Q: What does ML-r²SCAN give for Zn2NbSb (P4/mmm)?
A: The inverse volume compressibility is 121 GPa.

Task: estimate the ML-r²SCAN+rVV10 result for C10H18Pb2NiO8 (P21/c).
Answer: inverse volume compressibility 21 GPa

Q: What does ML-r²SCAN give for Zr5Ge2Si (I4/mcm)?
A: The inverse volume compressibility is 129 GPa.

Task: estimate the ML-r²SCAN result for Nb4Rh3Pd2 (C2/m).
Answer: inverse volume compressibility 221 GPa

Q: What does ML-r²SCAN+U give for Mg14NiVO16 (Pmmm)?
A: The inverse volume compressibility is 170 GPa.

Task: estimate the ML-r²SCAN result for TiNiCo2 (P321).
Answer: inverse volume compressibility 192 GPa

Task: estimate the ML-r²SCAN+rVV10 result for SnGeSe3 (P2_1/m).
Answer: inverse volume compressibility 23 GPa

Task: estimate the ML-r²SCAN+rVV10 result for CaSc2Sb2 (P4/mbm).
Answer: inverse volume compressibility 62 GPa

Q: What does ML-r²SCAN+rVV10 give for C6H10PbN8O6 (P-1)?
A: The inverse volume compressibility is 21 GPa.

Q: What does ML-r²SCAN give for Tl4RhRu3O14 (R-3m)?
A: The inverse volume compressibility is 177 GPa.

Task: estimate the ML-r²SCAN result for Y2Pd6Al (R-3m).
Answer: inverse volume compressibility 131 GPa

Q: What does ML-r²SCAN give for Rb2MoO4 (Pnma)?
A: The inverse volume compressibility is 25 GPa.

Task: estimate the ML-r²SCAN result for Zn7B3AsAu21 (P4/mmm).
Answer: inverse volume compressibility 137 GPa

Task: estimate the ML-r²SCAN result for SrMgO2 (Cmcm).
Answer: inverse volume compressibility 97 GPa

Q: What does ML-r²SCAN give for Y2AlCr2TePd (Cmcm)?
A: The inverse volume compressibility is 79 GPa.

Task: estimate the ML-r²SCAN result for Lu2Zr3Co5Pd10 (Pmmn).
Answer: inverse volume compressibility 157 GPa

Q: What does ML-r²SCAN+U give for NaCrMn2O6 (C2/c)?
A: The inverse volume compressibility is 87 GPa.

Q: What does ML-r²SCAN give for Ba7P2IrOs2RhAu2 (P3)?
A: The inverse volume compressibility is 40 GPa.

Q: What does ML-r²SCAN+U give for Sr2MnCu2PdF12 (P4/mmm)?
A: The inverse volume compressibility is 82 GPa.

Q: What does ML-r²SCAN give for Sc3LuN4 (Immm)?
A: The inverse volume compressibility is 204 GPa.

Q: What does ML-r²SCAN+rVV10 give for Y8Pd3Zr (R-3m)?
A: The inverse volume compressibility is 59 GPa.

Task: estimate the ML-r²SCAN result for BaGeSn (Pmmm).
Answer: inverse volume compressibility 34 GPa

Q: What does ML-r²SCAN give for hexagonal palladium silicide?
A: The inverse volume compressibility is 185 GPa.

Task: estimate the ML-r²SCAN+U result for LiNiF5 (P-1).
Answer: inverse volume compressibility 31 GPa

Task: estimate the ML-r²SCAN+rVV10 result for O6H21BN3P (Cc).
Answer: inverse volume compressibility 18 GPa

Task: estimate the ML-r²SCAN result for Ho2Fe2Ge2C (C2/m).
Answer: inverse volume compressibility 102 GPa

Task: estimate the ML-r²SCAN result for Sc6GaFeRu3Pb3 (Cm).
Answer: inverse volume compressibility 96 GPa

Q: What does ML-r²SCAN give for La3Mg7Zn6AgPt3 (Cmcm)?
A: The inverse volume compressibility is 70 GPa.

Q: What does ML-r²SCAN give for Cr2Pd6Pt (Fmmm)?
A: The inverse volume compressibility is 178 GPa.

Task: estimate the ML-r²SCAN result for CaSr2Tm2Cu2MoO10 (Cm).
Answer: inverse volume compressibility 117 GPa

Q: What does ML-r²SCAN give for PdPtBe4 (F-43m)?
A: The inverse volume compressibility is 191 GPa.

Q: What does ML-r²SCAN give for PdSb3Co8 (R-3m)?
A: The inverse volume compressibility is 135 GPa.